Throughout this document, values are a machine-learned model's estimates of what the named functional would produce, not calculations or measurements. Some random noise has been added.

In the estimated HSE06 description of a pair of adjacent defects in wurtzite ZnO comprising an interstitial Ag atom and Br substituting for O, the binding energy (separated minus paired, all defects neutral) is -0.4 eV.
For reference, the estimated r2SCAN segregation energy (dopant energy at the best interface site minus that inside the semiconductor) for Al at an interstitial site at an interface site in the Y3Si5/Ge(001) stack (remark: an idealized interface) is about -2.8 eV.
The estimated r2SCAN data give the interfacial dopant segregation energy for the Mg/Si(110) heterointerface hosting substitutional Mg (remark: an idealized interface) as -2.19 eV.
If you need the trap binding energy (last interstitial only, all species neutral, positive if trapped) for an extra Sc atom between lattice sites bound to a vacancy whose nearest neighbours include four Sn in Si (Fd-3m), estimated HSE06 gives about 1.2 eV.
Checked the estimated HSE06 binding energy for Se on the Si sublattice immediately neighbouring Zn substituting for Ge in SiGe (remark: all defects neutral) and got 2.6 eV.
The estimated HSE06 value of the capture energy (drop in energy on adding one neutral interstitial to the neutral cluster) for Si containing an interstitial Ni atom attached to a vacancy decorated with four P on adjacent substitutional sites is 2.5 eV.
The estimated HSE06 result for the defect binding energy (pair and separate parts all uncharged, positive means bound) of the N-on-Se substitution as a nearest neighbour of the P_Se substitutional defect in bulk 2H-WSe2 is 0.8 eV.
Within estimated r2SCAN+rVV10, the relaxed separation energy per unit area for the Cr(110)-on-rock salt-type NaF(001) interface carrying O at 0.70 monolayer coverage (remark: this method failed a lab check: a work of adhesion's change between two substrates) comes to 0.5 J/m2.
Modelling a defect pair in monolayer WSe2 with the V_W defect next to the P-on-W substitution with estimated HSE06, one finds that the pair binding energy (energy of the isolated neutral defects minus that of the neutral pair) is 0.9 eV.
In estimated HSE06, the neutral binding energy (referenced to the two isolated neutral defects, positive if pairing is favoured) associated with an extra N atom on the monolayer and one Cl atom adsorbed on the sheet in adjacent positions in the monolayer MoTe2 lattice is 0.3 eV.
With exchange and correlation described by estimated HSE06, the pair binding energy (energy of the isolated neutral defects minus that of the neutral pair) for substitutional Zn paired with a single Pd atom replacing Si at nearest-neighbour distance in silicon is 1.0 eV.
Checked the estimated HSE06 neutral complex binding energy for Si containing a single Mo interstitial and one Au atom in an interstitial position as nearest neighbours and got 0.88 eV.
